All values below are estimates from a machine-learned model of what the named method would give, not calculations or measurements. Some random noise has been added.

Method: ML-predicted r2SCAN+rVV10; property: relaxed separation work; structure: In(101) on ZnO(10-10) with 11.9 S atoms per square nanometre between them (remark: this method failed a lab check: a work of adhesion's change between two substrates); value: 1.0 J/m2.
Within ML-predicted r2SCAN, the best-site segregation energy (interface minus semiconductor interior) for a single C atom replacing Si at the junction of Ta₅Si₃ and SiGe(100) (remark: an idealized interface) comes to -1.1 eV.
Within the ML-predicted HSE06 approximation, the binding energy of the complex for neutral defects (positive means attraction) for the (Ni_Ge + N_i) complex in zinc-blende GeSi (an ordered alloy) takes the value 1.2 eV.
The entry for Pd at a substitutional site neighboring Zn at a substitutional site in diamond cubic silicon records the ML-predicted HSE06 binding energy (positive if they attract) (between neutral defects) as 0.85 eV.
The predicted pairing energy (isolated neutral defects minus neutral pair, positive if bound) for ML MoS₂ containing the Zr adatom and the P-on-Mo substitution as nearest neighbours, using ML-predicted HSE06, is 3.79 eV.
In this work, the pair binding energy for neutral defects (energy cost of separating the pair) for interstitial lithium neighboring interstitial nickel in θ-aluminum oxide (C2/m) at the ML-predicted HSE06 level is about 0.8 eV.
ML-predicted HSE06 puts the incremental interstitial binding energy for the complex formed when an extra Mn atom between lattice sites joins the dopant-decorated vacancy Sb4V in Si-I (remark: all defects neutral) at 1.41 eV.
ML-predicted HSE06 binding energy of the complex for neutral pair from neutral constituents (energy cost of separating the pair) for a tungsten vacancy paired with bismuth on the tungsten site (VW–BiW) in 2H-WS<sub>2</sub> (P6<sub>3</sub>/mmc): about 0.5 eV.
Using ML-predicted HSE06, we find that the E$_{bind}$ (energy cost of separating the pair) for neutral pair from neutral constituents for V$_{\mathrm{O}}$–Cu$_{\mathrm{i}}$ in rhombohedral LaAlO$_3$ is about 2.51 eV.
Going by ML-predicted r2SCAN, the solute segregation energy (energy with the dopant at its preferred interface site less that with it in the semiconductor) for a substitutional N atom at the buried interface of YGe (CrB type)-covered Si(100) (remark: an idealized interface) should be about -2.07 eV.
What does ML-predicted HSE06 give for the E_bind for neutral defects (> 0 is attractive) of the Fe-N pair (Fe_Ga–N_i) in GaAs? 1.7 eV.
In ML-predicted r2SCAN, the dopant segregation energy (best interface site relative to the semiconductor interior, negative if the interface is preferred) associated with one Co atom in an interstitial position sitting between the Re film and the SiGe(110) surface (remark: an idealized interface) is about -2.37 eV.
ML-predicted HSE06 predicts the E_bind (energy cost of separating the pair) for neutral pair from neutral constituents for the sulfur interstitial adjacent to the tungsten interstitial in silicon (Si) to be about 0.5 eV.
For the segregation energy (energy change on moving the dopant from inside the semiconductor to its most stable interface site) for Cr at an interstitial site where NiSi (MnP type) meets Ge(111) (remark: an idealized interface), the ML-predicted r2SCAN value is about -2.6 eV.
